ML-DFT (r2SCAN) predicts that a neutral oxygen vacancy in orthorhombic Fr4GdNp2CoO9 in Pmma, no. 51 (O-rich) has a defect formation energy of 5.28 eV. ML-hybrid DFT (HSE06) predicts that monoclinic SrSiF6·2H2O in C2/m, no. 12 has a predicted band-gap energy of 8.95 eV. ML-r2SCAN+rVV10 with HSE06 band edges predicts that tellurium dioxide (101) on gallium antimonide (110) has a valence-band offset (TeO2 minus GaSb) of -2.81 eV. ML-hybrid DFT (HSE06) predicts that RbTlCa2F6 in Fm-3m has a predicted band-gap energy of 6.25 eV. ML-r2SCAN and r2SCAN+rVV10 gives tetragonal CsPrS2 in I4/m, no. 87 an ε_inf of 4.63. ML-DFT (r2SCAN) predicts that Ta in Ru at 500 K has a Gibbs energy of GB segregation of -0.26 eV. ML-r2SCAN+rVV10 with HSE06 band edges gives the tantalum(111)–1L germanium monosulfide interface (remark: this method failed a lab check) an electron barrier height of 1.27 eV. ML-r2SCAN+rVV10 predicts that A15 tungsten(111) on potassium auride oxide (110) (remark: this method failed a lab check) has a work per unit area to separate the interface into two free surfaces of 1.98 J/m2. ML-r2SCAN+rVV10 with HSE06 band edges predicts that a SrSn(001) contact on barium calcium tungstate (110) (remark: this method failed a lab check) has an electron barrier height of 0.34 eV. an ML model of a dielectric-dependent hybrid+SOC predicts that Ba0.5Sr0.5TiO3/KSbO3 on SrTiO3(001) (remark: this method failed a lab check) has a valence-band offset (Ba0.5Sr0.5TiO3 minus KSbO3) of 0.74 eV. ML-DFT (r2SCAN) gives orthorhombic Sr6Ta2NbN3O9 in Cmc2_1, no. 36 an electron effective mass of 0.80 mₑ. ML-RPBE gives a cubic HfRhSb(100) slab in F-43m, no. 216 a *CO adsorption energy ΔE from RPBE of -1.28 eV.